Learned estimates of DFT results for known or invented materials (not simulated directly)

With ML-r²SCAN, we obtain for PtNiCo6 (C2/m, No. 12) a daylight transmittance of a 10 nm film of 18.5 %.

Calculations on Hf2Sm2O7 (P-1, No. 2) with ML-r²SCAN yield a highest zone-center longitudinal optical phonon frequency of 761 cm^-1.

With ML-r2SCAN + SOC, we obtain for Zn2Na3F7 (I4/mmm, No. 139) a hole-band spin splitting of 0.00 meV.

With ML-r²SCAN, we obtain for AlRu4Ge3 (P4/mmm, No. 123) a magnitude of the spin polarization at the Fermi level of 9.2 %.

Calculations on Mo4GdRb5O16 (P2/m, No. 10) with ML-r2SCAN+U yield a vibrational contribution to the free energy at 600 K of -104 meV per atom.

With ML-r2SCAN+U, we obtain for NiMg2O3 (Pmmn, No. 59) a Debye temperature from the mean lattice vibrational frequency of 719 K.

With ML-r²SCAN, we obtain for Zr5GaSn3 (P63/mcm) an interband part of Im ε(ω) at a photon energy of 0.5 eV of 46.

With ML-r2SCAN+rVV10 shifted to the HSE06 gap, we obtain for SrCaMgBr6 (P-31c) a predicted onset energy in excess of the band gap E_g of 0.092 eV.

With ML-r2SCAN+rVV10 and r2SCAN, we obtain for Al4CaGe2Te6 (Pc, No. 7) a maximum effective transverse piezoelectric stress constant of a clamped thin film of 0.207 C m⁻².

Calculations on MgS2C2As2 (P-4, No. 81) with ML-r2SCAN + SOC yield an electronic band gap at the r2SCAN+SOC level of 2.01 eV.

With ML-HSE06, we obtain for NiGeF6 (R-3, No. 148) an optical anisotropy Δn of 0.009.

Calculations on Ir3Rh4Mn2 (C2/m, No. 12) with ML-r²SCAN yield an absorption cross section per particle volume (C_abs/V) for a small sphere immersed in water, 400 to 700 nm of 7.97 μm²/μm³.

With ML-r²SCAN, we obtain for Pt4Sn2ZrMg2 (P-62m, No. 189) a maximum Drude plasma frequency of 4.59 eV.

With ML-r2SCAN+rVV10 shifted to the HSE06 gap, we obtain for EuK6Br8 (Fm-3m, No. 225) a real part of the complex refractive index at 589 nm of 1.58.

Calculations on Ga2RuNiBa (I-4m2, No. 119) with ML-r²SCAN yield a saturation magnetization of 0.024 T.

Calculations on Co2Mg3Cu3 (C2/m, No. 12) with ML-r²SCAN yield a magnetic ordering temperature in the mean-field approximation of 740 K.